Surrogate-model predictions

compound	space group	system	theory	remark	result
α-quartz SiO₂	P3₂21, #154	tin-vacancy pair (Sn_Si–V_O)	ML-estimated HSE06 hybrid DFT	shallow levels aren't counted	E(-1/-2) - E_VBM 7.49 eV
alpha-Al₂O₃	R-3c, #167	silver-germanium pair (Ag_Al–Ge_Al)	surrogate HSE06 hybrid DFT	-	E_bind for Ag_Al⁻² + Ge_Al⁻¹ -> (Ag_Al–Ge_Al)⁻³ (isolated defects minus complex) -0.49 eV
diamond cubic Si	-	silver-indium pair (Ag_Si–In_Si)	surrogate HSE06 hybrid DFT	-	E_bind for Ag_Si⁺¹ + In_Si⁻¹ -> (Ag_Si–In_Si)⁰ (isolated defects minus complex) 1.37 eV
4H-SiC	-	aluminum-tellurium pair (Al_Si–Te_C)	ML-estimated HSE06 hybrid DFT	-	E_bind for E_F at the VBM (isolated defects minus complex) 1.2 eV
wurtzite AlN	P63mc	As on N's site next to Fe on Al's site	ML-HSE06 hybrid DFT	shallow levels aren't counted	E(+1/0) - E_VBM 1.86 eV
baddeleyite-type HfO₂	-	cobalt-hydrogen pair (Coᵢ–Hᵢ)	ML-estimated HSE06 hybrid DFT	-	E_bind for Coᵢ⁺³ + Hᵢ⁺¹ -> (Coᵢ–Hᵢ)⁺⁴ (isolated defects minus complex) -0.49 eV
InP	F-43m	Au migration by the interstitial mechanism, zinc-blende, charge -1	ML-estimated r2SCAN meta-GGA	-	migration barrier 0.8 eV
zinc blende BN	-	Pdᵢ diffusion, q=+1	ML-predicted r2SCAN meta-GGA	-	migration barrier 1.08 eV